The Vac_O defect in cesium uranyl nitrate (CsUO₂(NO₃)₃) [R3̄c] (in the growth that favours it most) was studied in ML-r2SCAN with HSE06 band edges (remark: further charges may be stable), where its formation energy with Fermi level in mid gap equals 0.91 eV.
Within an ML model of the study of a defect (r2SCAN, against HSE06's band edges), the P_Si defect in silica (SiO₂) [P4₃2₁2] (remark: further charges may be stable) is found to have a defect's formation energy in mid-gap, under the growth that favours it of 0.28 eV.
Within ML-r2SCAN+rVV10 with HSE06 band edges, the In_Ti defect in titanium disulfide (TiS₂) [P3̄m1] (in the growth that favours it most) (remark: further charges may be stable) is found to have a formation energy with Fermi level in mid gap of 1.03 eV.
The Tl_Pb defect in lead(II) oxide (PbO) [Pbcm] was studied in an ML model of the study of a defect (r2SCAN+rVV10, against HSE06's band edges) (remark: further charges may be stable), where its defect's formation energy in mid-gap, under the growth that favours it equals 0.23 eV.
Within an ML model of the study of a defect (r2SCAN, against HSE06's band edges), interstitial C in InGa3O6 [Cm] (remark: further charges may be stable) is found to have a defect's formation energy in mid-gap, under the growth that favours it of 0.53 eV.
The Ag_O defect in PtP₂O₆ [Pmna] (in the growth that favours it most) was studied in ML-r2SCAN with HSE06 band edges (remark: further charges may be stable), where its formation energy with Fermi level in mid gap equals 3.25 eV.
Within ML-r2SCAN+rVV10 with HSE06 band edges, the Vac_Si defect in Tl₆Si₃Pt₃Se₈S₄ [Cmc2₁] (in the growth that favours it most) (remark: further charges may be stable) is found to have a formation energy with Fermi level in mid gap of 1.40 eV.
Si on Al's site in SrAl4O7 [C2/c] (in the growth that favours it most) was studied in ML-r2SCAN with HSE06 band edges (remark: further charges may be stable), where its formation energy with Fermi level in mid gap equals -0.50 eV.
Within ML-r2SCAN with HSE06 band edges, Bi on Zn's site in La3ZnAlS7 [P63] (in the growth that favours it most) (remark: further charges may be stable) is found to have a formation energy with Fermi level in mid gap of 0.85 eV.
Within ML-r2SCAN with HSE06 band edges, Cl on O's site in LiTa3O8 [C2/c] (in the growth that favours it most) (remark: further charges may be stable) is found to have a formation energy with Fermi level in mid gap of -0.08 eV.
The Bi_Se defect in Cd₄Se₃S [Pmn2₁] was studied in an ML model of the study of a defect (r2SCAN+rVV10, against HSE06's band edges, with one trapped carrier's self-interaction removed) (remark: further charges may be stable), where its defect's formation energy in mid-gap, under the growth that favours it equals 1.58 eV.
The Vac_Rb defect in RbNb₃O₈ [Cmcm] (in the growth that favours it most) was studied in ML-r2SCAN with HSE06 band edges (remark: further charges may be stable), where its formation energy with Fermi level in mid gap equals 1.30 eV.